crystal  symmetry  case  functional  remark  result
bilayer CuC6Cl6H4S2  -  -  ML-r²SCAN+rVV10  this method failed a lab check  work of separation 0.196 J/m²
tetragonal KrF2 (112) with a rhombohedral Al2O3 (01-12) overlayer  -  -  ML-r²SCAN+rVV10 with HSE06 band edges  -  valence offset (film less substrate) 0.69 eV
rhombohedral EuMo6S8  -  -  ML-r2SCAN  -  plasma frequency 1.23 eV
ZnNpNSF2  Immm  -  ML-r²SCAN+rVV10  -  estimated band gap 0.49 eV
CoAlRu  #129  paired Al-on-Ru and Ru-on-Al antisites, charge: 0  ML-r2SCAN  -  energy to exchange two nearby atoms 0.70 eV
LaZn/3C-SiC (001) metal-semiconductor junction  -  -  ML-r²SCAN with HSE06 band edges  this method failed a lab check  electron barrier 0.44 eV
Sr8La2Fe6O19  P42  -  ML-HSE06  -  estimated band gap 1.14 eV
CdZnSe2  #31  substitutional rhodium on the selenium site  ML-HSE06  further charges may be stable  transition level above valence band (0/-1) 1.06 eV
tetragonal InBi (102)/orthorhombic SrCO3 (100)  -  -  ML-r²SCAN+rVV10  this method failed a lab check  work of separation 0.36 J/m²
glassy SiPBOx (Si:P:B = 54:34:12)  -  -  ML-r²SCAN+rVV10  a learned potential made the glass  Young's modulus 55 GPa
glassy SiTiLaOx (Si:Ti:La = 59:26:15)  -  -  ML-r²SCAN+rVV10  a learned potential made the glass  density 3.32 g/cm³
W3FeB4  #12  -  ML-r2SCAN  -  plasma frequency 3.77 eV
Pd3Mg  I4/mmm  -  ML-r2SCAN  -  mean linear thermal expansion at 300 K 13.0 ppm/K
HfRh2Ag  P4/mmm  -  ML-r2SCAN  -  shear modulus 84 GPa
Mg2MnBeS4  I-42m  Ce on Mn's site, in the growth that favours it most  ML-r²SCAN with HSE06 band edges  further charges may be stable  formation energy with Fermi level in mid gap 1.67 eV
amorphous Zn69Mg31 oxide  -  -  ML-r²SCAN+rVV10  a learned potential made the glass  formation energy -1.91 eV/atom